Estimated by a model fitted to DFT

Q: What does ML-predicted HSE06 give for In on Si's site next to Pd on C's site in 4H-SiC in P63mc (remark: shallow levels aren't counted)?
A: The distance of the +2/+1 level below the conduction band is 2.66 eV.

Q: What does ML-estimated r2SCAN give for substitutional Fe on the Hf sublattice diffusing with a Hf vacancy carrying total charge 0 in HfO2 (polar orthorhombic)?
A: The migration barrier is 2.87 eV.